Neural-network predictions for known or invented materials.

glassy Si₁₉.₂Al₁₆.₂Y₂.₃O₅₄.₉N₇.₅ by ML-DFT-HSE06 (remark: a learned potential made the glass) → predicted gap with tail states 4.83 eV
amorphous As90Ta10 oxide by ML-DFT-HSE06 (remark: a learned potential made the glass) → predicted gap with tail states 4.38 eV
glassy arsenic-tellurium-selenium (39 at.% As, 49 at.% Te and 12 at.% Se) by ML-DFT-HSE06 (remark: a learned potential made the glass) → predicted gap without tail states 1.44 eV
glassy Y₁₈.₇Si₁₇.₉Ti₃.₂O₄₀.₄N₁₉.₉ by ML-DFT-r2SCAN (remark: a learned potential made the glass) → predicted gap with tail states 2.65 eV
glassy Si₃₀Ti₅.₇O₅₀.₂N₁₄.₁ by ML-DFT-r2SCAN (remark: a learned potential made the glass) → predicted gap with tail states 2.14 eV
glassy magnesium-arsenic-antimony-tellurium-selenium (8 at.% Mg, 41 at.% As, 12 at.% Sb, 34 at.% Te and 5 at.% Se) by ML-r²SCAN+D3 (remark: a learned potential made the glass) → predicted gap without tail states 1.20 eV
glassy Mg₁₇.₈Al₁₂.₄Si₉.₅Ti₁.₇O₅₈.₇ by ML-DFT-HSE06 (remark: a learned potential made the glass) → predicted gap with tail states 4.94 eV
glassy germanium-silicon-tellurium-selenium (18 at.% Ge, 19 at.% Si, 34 at.% Te and 29 at.% Se) by ML-DFT-HSE06 (remark: a learned potential made the glass) → predicted gap without tail states 1.81 eV